Approximate values: calculated results with some random noise added.

In this work, the E(+/0) - E_VBM for interstitial H in BN (F-43m) at the approximate HSE06 level is 3.36 eV.
The E(+/0) - E_VBM that approximate r²SCAN assigns to Bi_Si-Sb_Si in diamond cubic Si (Fd-3m, No. 227) is 0.35 eV.
The entry for a vacancy of O next to interstitial H in Si2N2O (Cmc21) (remark: the host may rearrange around v_O–H_i(-3); at or just beyond a band edge in HSE06) records the approximate r²SCAN E(2−/3−) - E_VBM as about 6.09 eV.
Density functional theory with approximate r²SCAN puts the E(+/0) - E_VBM for As on N's site next to In on Ga's site in wurtzite GaN (P63mc) at about 0.57 eV.
The acceptor ionization energy (0/−) obtained with approximate r²SCAN for Zr on Si's site next to a vacancy of Si in α-quartz SiO2 (P3221) (remark: Zr_Si–v_Si can rearrange into a lower defect) is 1.18 eV.
For reference, the approximate PBE0 acceptor ionization energy (0/−) for Na_Mg-Na_Mg in MgO (Fm-3m, No. 225) is about 0.9 eV.
Within the approximate HSE06 approximation, the E(2+/+) - E_VBM for Hf_Ga-Ti_Ga in beta-Ga2O3 takes the value about 2.88 eV.
For the acceptor ionization energy (0/−) of C_O-Fe_Ga in beta-Ga2O3 (C2/m, No. 12), approximate r²SCAN yields 2.66 eV.
The E(−/2−) - E_VBM that approximate PBE0 assigns to N_O-N_O in rutile GeO2 is about 3.12 eV.
When V_O-V_Si in zircon-type O4SiZr (remark: v_O–v_Si can rearrange into a lower defect) is treated with approximate PBE0, the E(2−/3−) - E_VBM is 6.37 eV.
Approximate HSE06 puts the acceptor ionization energy (0/−) for Zn_Al-Zn_Al in wurtzite AlN (P6_3mc, No. 186) at 0.8 eV.
Approximate r²SCAN puts the E(7+/5+) - E_VBM for C_O-N_O in monoclinic O2Zr (remark: C_O–N_O(+7) may not be converged; a level of C_O–N_O may be missing) at about -0.4 eV.
In approximate PBE0, the E(6+/5+) - E_VBM associated with N_O-Cu_i in monoclinic HfO2 (P2_1/c, No. 14) (remark: the host may rearrange around N_O–Cu_i(+6); N_O–Cu_i(+6) may not be converged; N_O–Cu_i(+5) may not be converged) is 0.61 eV.
Checked the approximate HSE06 E(+/2−) - E_VBM for F_O-V_Y in bixbyite O3Y2 (remark: the host may rearrange around F_O–v_Y(+1)) and got about 1.38 eV.
